crystal  functional  remark  work of separation [J/m²]
Ir₄Si₅ (001) on ZnGeAs₂ (100), lattice match 2  ML-r2SCAN+rVV10  this method failed a lab check  1.82
hexagonal ZnS (10-10) [4H polytype] on NaCl (100)  ML-r2SCAN+rVV10  this method failed a lab check  0.33
CoSn₂ (110) on AlSb (110)  ML-r2SCAN+rVV10  this method failed a lab check  1.12
P4/mbm Nb3B2(100) on Cc Cu2GeSe3(010), fit 2  ML-r2SCAN+rVV10  this method failed a lab check  3.02
NbAs (001) on Cr₅B₃ (112)  ML-r2SCAN+rVV10  this method failed a lab check  5.18
GaF₃ (01-12) on ZrSiO₄ (100)  ML-r2SCAN+rVV10  this method failed a lab check  1.37
P6422 TaSi2(0001) on F-43m GaP(110)  ML-r2SCAN+rVV10  this method failed a lab check  1.79
Gd₂Sn₂O₇ (110) on Ti₂AlN (0001)  ML-r2SCAN+rVV10  this method failed a lab check  3.44
BiS₂ (10-1) on Cu₂CdSiS₄ (010)  ML-r2SCAN+rVV10  this method failed a lab check  0.51
CuInS₂ (110) on YPtSb (110)  ML-r2SCAN+rVV10  this method failed a lab check  1.23
Pnnm CrB4(101) on C2/m Ni3Sn4(100)  ML-r2SCAN+rVV10  this method failed a lab check  2.89
Pmn21 Cu2CdSiSe4(010) on Fm-3m MgSe(100)  ML-r2SCAN+rVV10  this method failed a lab check  0.40